Estimated by a model fitted to DFT

HfZrO4 (Pc), Al on Hf's site next to P on Zr's site, an ordered alloy | ML-estimated HSE06 | E_bind (Al_Hf^{0} + P_Zr^{+1} ⇌ (Al_Hf–P_Zr)^{+1}, positive if bound): 0.56 eV
orthorhombic hafnia (No. 29), vanadium at an interstitial site next to a Ti-on-Hf substitution | ML-estimated HSE06 | E_bind (Ti_Hf^{+1} + vanadium_i^{+3} ⇌ (Ti_Hf–vanadium_i)^{+4}, positive if bound): 0.32 eV
bixbyite scandia, F–Y complex (F_i–Y_Sc) | ML-HSE06 | E_bind (Y_Sc^{0} + F_i^{+1} ⇌ (Y_Sc–F_i)^{+1}, positive if bound): 0.39 eV
gallium(III) nitride, Nb–Fe complex (Nb_Ga–Fe_Ga) | estimated HSE06 | E_bind (Fe_Ga^{0} + Nb_Ga^{+1} ⇌ (Fe_Ga–Nb_Ga)^{+1}, positive if bound): 0.63 eV
silicon, Co–Se complex (Co_i–Se_Si) | estimated HSE06 | E_bind (Se_Si^{0} + Co_i^{0} ⇌ (Se_Si–Co_i)^{0}, positive if bound): 0.63 eV
zinc-blende InP (F-43m), Sc on In's site next to interstitial vanadium (V, which isn't a vacancy) | surrogate HSE06 | E_bind (Sc_In^{0} + vanadium_i^{+2} ⇌ (Sc_In–vanadium_i)^{+2}, positive if bound): 0.22 eV
monoclinic zirconium dioxide, F–Si complex (F_i–Si_O) | ML-HSE06 | E_bind (Si_O^{+2} + F_i^{-1} ⇌ (Si_O–F_i)^{+1}, positive if bound): 2.04 eV
α-Al2O3 (R-3c), P on Al's site next to Si on O's site | surrogate HSE06 | E_bind (P_Al^{+1} + Si_O^{-1} ⇌ (P_Al–Si_O)^{0}, positive if bound): 4.46 eV
magnesia, C–Br complex (C_O–Br_O) | estimated HSE06 | E_bind (Br_O^{+1} + C_O^{-2} ⇌ (Br_O–C_O)^{-1}, positive if bound): 1.56 eV
bixbyite indium(III) oxide, Ti–Sr complex (Ti_In–Sr_In) | estimated HSE06 | E_bind (Fermi level at the host's own trapped hole's level, positive if bound): 0.17 eV
4H-silicon carbide (No. 186), vacancy–P complex (V_Si–P_Si) | ML-estimated HSE06 | E_bind (n-type limit, EF = Ec, positive if bound): 1.92 eV
α-quartz silicon dioxide (No. 154), K–P complex (K_i–P_Si) | surrogate HSE06 | E_bind (P_Si^{-1} + K_i^{-1} ⇌ (P_Si–K_i)^{-2}, positive if bound): 0.51 eV
monoclinic IGZO (No. 10), Zr–As complex (Zr_Zn–As_Zn), ordered alloy | ML-predicted HSE06 | E_bind (p-type limit, EF = Ev, positive if bound): -1.47 eV
germanium, K–Co complex (K_i–Co_i) | ML-HSE06 | E_bind (Co_i^{+1} + K_i^{+1} + 2 e⁻ ⇌ (Co_i–K_i)^{0}, positive if bound): 0 eV
h-boron nitride, Mn–C complex (Mn_i–C_B) | ML-estimated HSE06 | E_bind (C_B^{+1} + Mn_i^{+2} ⇌ (C_B–Mn_i)^{+3}, positive if bound): -1.86 eV
zinc-blende SiGe (No. 216), P–B complex (P_Ge–B_Ge), ordered alloy | ML-HSE06 | E_bind (B_Ge^{-1} + P_Ge^{+1} ⇌ (B_Ge–P_Ge)^{0}, positive if bound): 0.2 eV
rutile titania, Cr–Mo complex (Cr_i–Mo_Ti) | surrogate HSE06 | E_bind (Mo_Ti^{+2} + Cr_i^{+3} ⇌ (Mo_Ti–Cr_i)^{+5}, positive if bound): -0.24 eV
rhombohedral perovskite LAO, vacancy–Zn complex (V_La–Zn_La) | surrogate HSE06 | E_bind (Zn_La^{0} + V_La^{-1} ⇌ (Zn_La–V_La)^{-1}, positive if bound): 0.94 eV
cubic carbon (No. 227), Be–Be complex (Be_C–Be_C) | ML-HSE06 | E_bind (Be_C^{-1} + Be_C^{-1} ⇌ (Be_C–Be_C)^{-2}, positive if bound): 1.24 eV
aluminum nitride, Mn–Zr complex (Mn_i–Zr_Al) | ML-predicted HSE06 | E_bind (neutral defects, positive if bound): 1.02 eV
gallium(III) arsenide, Zn–Ti complex (Zn_Ga–Ti_Ga) | estimated HSE06 | E_bind (neutral defects, positive if bound): 1.01 eV
gallium(III) phosphide, Te–Te complex (Te_P–Te_P) | estimated HSE06 | E_bind (neutral defects, positive if bound): -0.41 eV
CuAu-I ordered InGaAs2 (P-4m2), Sn on In's site next to interstitial O, an ordered alloy | ML-predicted HSE06 | E_bind (Sn_In^{+1} + O_i^{0} ⇌ (Sn_In–O_i)^{+1}, positive if bound): 0.07 eV
hexagonal lanthana, Cr–N complex (Cr_i–N_O) | ML-HSE06 | E_bind (N_O^{+4} + Cr_i^{+3} ⇌ (N_O–Cr_i)^{+7}, positive if bound): -1.15 eV
β-gallium(III) oxide (No. 12), Co–P complex (Co_i–P_O) | surrogate HSE06 | E_bind (P_O^{0} + Co_i^{+1} ⇌ (P_O–Co_i)^{+1}, positive if bound): 0.96 eV
β-Si3N4 (P63/m), B on Si's site next to Ta on Si's site | ML-HSE06 | E_bind (n-type limit, EF = Ec, positive if bound): -0.59 eV
zircon-type hafnium orthosilicate, Ni–H complex (Ni_i–H_i) | ML-estimated HSE06 | E_bind (H_i^{+1} + Ni_i^{+1} ⇌ (H_i–Ni_i)^{+2}, positive if bound): -0.32 eV
tetragonal zirconium orthosilicate (No. 141), F–Ba complex (F_O–Ba_Zr) | ML-predicted HSE06 | E_bind (Ba_Zr^{-2} + F_O^{-1} ⇌ (Ba_Zr–F_O)^{-3}, positive if bound): 0.07 eV